Task: estimate the ML-r2SCAN+rVV10 result for CaRhIn2 (Cmcm).
Answer: elastic shear modulus 30.2 GPa

Q: What does ML-r2SCAN meta-GGA give for RbNiUS3 (P1)?
A: The elastic shear modulus is 21.3 GPa.

Task: estimate the ML-r2SCAN meta-GGA result for Ba$_{3}$Pa$_{2}$Nb$_{6}$N$_{5}$ (barium protactinium niobium nitride) (P6$_{3}$/mmc).
Answer: elastic shear modulus 47.5 GPa

Q: What does ML-r2SCAN+rVV10 give for Ra$_{2}$CaSnTe$_{4}$ (radium calcium tin telluride) (P$\bar{1}$)?
A: The elastic shear modulus is 17.5 GPa.

Task: estimate the ML-r2SCAN+rVV10 result for Rb4HfNp3Pa2Se12 (P1).
Answer: elastic shear modulus 18.5 GPa

Task: estimate the ML-r2SCAN meta-GGA result for LaTaN3 (Cm).
Answer: elastic shear modulus 71 GPa

Task: estimate the ML-r2SCAN+rVV10 result for VSe (Pmmn).
Answer: elastic shear modulus 32.8 GPa

Task: estimate the ML-r2SCAN+U result for CuMgP$_{2}$O$_{7}$ (P$\bar{1}$).
Answer: elastic shear modulus 57 GPa